Estimated by a model fitted to DFT

We ran ML-r2SCAN+rVV10 on Fm-3m ThN(100) on P-6m2 InSe(0001) (remark: this method failed a lab check: work of separation) and found that its interfacial work of separation is 1.29 J/m^2.
We ran ML-r2SCAN+rVV10 on a NdMg₂ (111)/6H SiC (0001)B junction (remark: this method failed a lab check: work of separation) and found that its interfacial work of separation is 3.83 J/m^2.
We ran ML-r2SCAN+rVV10 on an Ag₂F (011̄1)/β-W (111) junction and found that its interfacial work of separation is 3.34 J/m^2.
We ran ML-r2SCAN+rVV10 on Pt (111)/Nb₂C (0001) (anti-CdI2 type) (remark: this method has passed no lab check, and failed one on pairs that react) and found that its interfacial work of separation is 5.98 J/m^2.
When P21/m HfTe3(001) on P4/mmm FePt(100) is calculated with ML-r2SCAN+rVV10, the interfacial work of separation is 1.75 J/m^2.
We ran ML-r2SCAN+rVV10 on a RuAl (100)/Rb₂CaH₄ (001) junction (remark: this method failed a lab check: work of separation) and found that its interfacial work of separation is 1.33 J/m^2.
When a BaBiO₃ (001)/B₆As (011̄2) junction is calculated with ML-r2SCAN+rVV10, the interfacial work of separation is 2.14 J/m^2.
When a MgPd (111)/MoSe₂ (0001) junction is calculated with ML-r2SCAN+rVV10 (remark: this method failed a lab check: work of separation), the interfacial work of separation is 1.01 J/m^2.